According to ML-HSE, MnFeHfN3 (C222_1) has an ε_∞ of 10.1. At the ML-r²SCAN level, CsRbHf4P6O24 (P2_1/c) shows an ε_∞ of 2.73. At the ML-r²SCAN level, Ba3Sc2Te6 (I4/mmm) shows a clamped-ion permittivity ε_∞ computed with the r2SCAN functional of 7.29. According to ML-HSE, MgCd2Te3 (Cc) has an ε_∞ of 6.21.